{"compound": "PtIn2/Si(001) Schottky contact, with Er segregated at the interface", "method": "ML-r2SCAN with HSE06 band edges", "remark": "this method failed a lab check; 4f levels left out", "Schottky barrier Φ_n [eV]": 0.52}
{"compound": "YZn12 on Si(111), with segregated Al", "method": "ML-r2SCAN with HSE06 band edges", "remark": "this method failed a lab check", "Schottky barrier Φ_n [eV]": 0.55}
{"compound": "HfPd3/Si(111) Schottky contact", "method": "ML-r2SCAN with HSE06 band edges", "remark": "this method failed a lab check", "Schottky barrier Φ_n [eV]": 0.61}
{"compound": "ZrNi2Si2/4H-SiC(000-1) Schottky contact", "method": "ML-r2SCAN with HSE06 band edges", "remark": "this method failed a lab check", "Schottky barrier Φ_n [eV]": 2.04}
{"compound": "Mo5Si3/InGaP2(110) Schottky contact", "method": "ML-r2SCAN with HSE06 band edges", "remark": "this method failed a lab check", "Schottky barrier Φ_n [eV]": 0.76}
{"compound": "Sc3Si5/diamond(111) Schottky contact", "method": "ML-r2SCAN with HSE06 band edges", "remark": "this method failed a lab check", "Schottky barrier Φ_n [eV]": 4.17}
{"compound": "VCoSi/GaSb(001) Schottky contact", "method": "ML-r2SCAN with HSE06 band edges", "remark": "this method failed a lab check", "Schottky barrier Φ_n [eV]": 0.46}
{"compound": "Mg2Y on 6H-SiC(000-1)", "method": "ML-r2SCAN with HSE06 band edges", "remark": "this method failed a lab check", "Schottky barrier Φ_n [eV]": 1.40}
{"compound": "Pt3Te4/InGaP2(001) Schottky contact", "method": "ML-r2SCAN with HSE06 band edges", "remark": "this method failed a lab check", "Schottky barrier Φ_n [eV]": 1.13}
{"compound": "TaV2 on Ge(001)", "method": "ML-r2SCAN with HSE06 band edges", "remark": "this method failed a lab check", "Schottky barrier Φ_n [eV]": 0.55}
{"compound": "ZrIr2/4H-SiC(0001) Schottky contact", "method": "ML-r2SCAN with HSE06 band edges", "remark": "this method failed a lab check", "Schottky barrier Φ_n [eV]": 1.49}
{"compound": "Ni3Sb on Si(111)", "method": "ML-r2SCAN with HSE06 band edges", "remark": "this method failed a lab check", "Schottky barrier Φ_n [eV]": 0.53}
{"compound": "ZrAg/BeTe(001) Schottky contact", "method": "ML-r2SCAN with HSE06 band edges", "remark": "this method failed a lab check", "Schottky barrier Φ_n [eV]": 1.52}
{"compound": "Rh3Se8 on SiGe(110)", "method": "ML-r2SCAN with HSE06 band edges", "remark": "this method failed a lab check", "Schottky barrier Φ_n [eV]": 0.55}
{"compound": "CuAl/Ga2AsSb(001) Schottky contact", "method": "ML-r2SCAN with HSE06 band edges", "remark": "this method failed a lab check", "Schottky barrier Φ_n [eV]": 0.06}
{"compound": "ScAg4 on ZnO(0001)", "method": "ML-r2SCAN with HSE06 band edges", "remark": "this method failed a lab check", "Schottky barrier Φ_n [eV]": -0.68}
{"compound": "HfPd3/3C-SiC(110) Schottky contact", "method": "ML-r2SCAN with HSE06 band edges", "remark": "this method failed a lab check", "Schottky barrier Φ_n [eV]": 0.65}
{"compound": "PdIn/Si(110) Schottky contact", "method": "ML-r2SCAN with HSE06 band edges", "remark": "this method failed a lab check", "Schottky barrier Φ_n [eV]": 0.64}
{"compound": "TaIr3 on AlN(0001)", "method": "ML-r2SCAN with HSE06 band edges", "remark": "this method failed a lab check", "Schottky barrier Φ_n [eV]": 3.32}
{"compound": "YCu2/AlGaAs2(001) Schottky contact", "method": "ML-r2SCAN with HSE06 band edges", "remark": "this method failed a lab check", "Schottky barrier Φ_n [eV]": 0.56}
{"compound": "Pt2Te3/GaN(0001) Schottky contact", "method": "ML-r2SCAN with HSE06 band edges", "remark": "this method failed a lab check", "Schottky barrier Φ_n [eV]": 0.40}
{"compound": "Mo2B/AlP(110) Schottky contact", "method": "ML-r2SCAN with HSE06 band edges", "remark": "this method failed a lab check", "Schottky barrier Φ_n [eV]": 0.60}
{"compound": "TiRu/AlAs(110) Schottky contact", "method": "ML-r2SCAN with HSE06 band edges", "remark": "this method failed a lab check", "Schottky barrier Φ_n [eV]": 0.75}
{"compound": "YRh/Ga2AsSb(001) Schottky contact", "method": "ML-r2SCAN with HSE06 band edges", "remark": "this method failed a lab check", "Schottky barrier Φ_n [eV]": -0.17}